# Estimates from a network trained on simulations for known or invented materials (not simulated directly)

Q: What does ML-r²SCAN+rVV10 give for Li2Se3 in Cc, #9?
A: The elastic constant C13 is 15 GPa.

Q: What does ML-r2SCAN give for Zr3Ru2Sb4 in C2/m, #12?
A: The elastic constant C13 is 67 GPa.

Q: What does ML-r²SCAN+rVV10 give for BaAg2AlSe4 in I222, #23?
A: The elastic constant C13 is 35 GPa.

Task: estimate the ML-r2SCAN result for Ca4SnGe3PdAu in C2/m, #12.
Answer: elastic constant C13 35 GPa

Task: estimate the ML-r²SCAN+rVV10 result for Si10H12Y2O4Zn in P2/c, #13.
Answer: elastic constant C13 20 GPa

Q: What does ML-r2SCAN give for La4Si3P3Pd8 in Cm, #8?
A: The elastic constant C13 is 87 GPa.

Task: estimate the ML-r2SCAN result for BaCuGaGe2 in P-3m1, #164.
Answer: elastic constant C13 37 GPa

Task: estimate the ML-r2SCAN result for La6MgZn3GaIr2 in R-3m, #166.
Answer: elastic constant C13 38 GPa

Q: What does ML-r²SCAN+rVV10 give for Co5SiP2 in P3, #143?
A: The elastic constant C13 is 148 GPa.

Q: What does ML-r²SCAN+U give for NiTiMo(PO4)3 in P2_1, #4?
A: The elastic constant C13 is 98 GPa.

Task: estimate the ML-r2SCAN result for Al5V2O12 in C2/m, #12.
Answer: elastic constant C13 125 GPa

Q: What does ML-r2SCAN give for Ca3Zr6Cr16Ru9W2 in P-3m1?
A: The elastic constant C13 is 60 GPa.

Task: estimate the ML-r2SCAN result for HgPb2Bi2 in I4/mmm, #139.
Answer: elastic constant C13 29 GPa

Task: estimate the ML-r²SCAN+U result for GeGa2MoO6 in C2/c, #15.
Answer: elastic constant C13 123 GPa

Q: What does ML-r2SCAN give for MoZnAl4 in Cmmm, #65?
A: The elastic constant C13 is 74 GPa.

Q: What does ML-r2SCAN give for Th3OsC3 in P4/mmm, #123?
A: The elastic constant C13 is 93 GPa.

Q: What does ML-r2SCAN give for SrLaPd5Ge2 in P4/mmm?
A: The elastic constant C13 is 84 GPa.

Task: estimate the ML-r2SCAN result for ordered Hf0.5Ti0.5Ir2Zn in P4/mmm, #123.
Answer: elastic constant C13 194 GPa

Task: estimate the ML-r²SCAN+rVV10 result for C7H13NO2 in P-1, #2.
Answer: elastic constant C13 10 GPa

Task: estimate the ML-r2SCAN result for SAu4 in I4/m, #87.
Answer: elastic constant C13 107 GPa

Q: What does ML-r2SCAN give for La7Cr7ReP15Ru8 in Amm2, #38?
A: The elastic constant C13 is 77 GPa.

Q: What does ML-r2SCAN give for La2Ag4Zn3Sn in P-4m2, #115?
A: The elastic constant C13 is 71 GPa.

Task: estimate the ML-r2SCAN result for MgAg8Sb2Pd in R3m, #160.
Answer: elastic constant C13 66 GPa

Task: estimate the ML-r2SCAN result for CoW2PtAl4 in R-3m, #166.
Answer: elastic constant C13 113 GPa